Rough figures, taken from calculations and perturbed at random.

With the approximate HSE06 functional, the peak energy of the highest guest-atom jump for Ge migration by the vacancy mechanism in Al2O3 (C2/m, θ-phase, on Al's site, paired with a vacancy of Al, charge -2) works out to 3.3 eV.
For a system consisting of vacancy-mediated sulfur diffusion on the oxygen sublattice in polar orthorhombic hafnia (doubly positive), the approximate r²SCAN peak energy of the highest guest-atom jump is 0.28 eV.
The peak energy of the highest guest-atom jump obtained with approximate r²SCAN for vacancy-mediated carbon diffusion on the oxygen sublattice in zircon-type hafnium silicate (doubly negative) (remark: At the highest saddle the closed shell isn't the lowest electronic state) is 3.7 eV.
Approximate r²SCAN | vacancy-mediated titanium diffusion on the cadmium sublattice in cadmium telluride (CdTe) (net charge 0) | peak energy of the highest guest-atom jump | about 1.71 eV
We consider vacancy-mediated cadmium diffusion on the magnesium sublattice in magnesium oxide (MgO) (doubly negative), for which the approximate HSE06 peak energy of the highest guest-atom jump is 1.64 eV.
Q: What is the approximate HSE06 peak energy of the highest guest-atom jump for vacancy-mediated scandium diffusion on the gallium sublattice in gallium antimonide (GaSb) (triply negative)? A: 0.47 eV.
With approximate r²SCAN, the peak energy of the highest guest-atom jump for vacancy-mediated bismuth diffusion on the germanium sublattice in germanium (Ge) (doubly negative, unpaired electrons: 1) (remark: At the lowest form or the saddle a carrier is only weakly bound, and spreads over much of the supercell; The program warned of excitonic_instability at the lowest form or on the highest hop, so an electronic state may not be the lowest) is 0.20 eV.
Property: peak energy of the highest guest-atom jump; system: vacancy-mediated tellurium diffusion on the arsenic sublattice in gallium arsenide (GaAs) (doubly negative); approximate HSE06 value: about 3.3 eV.
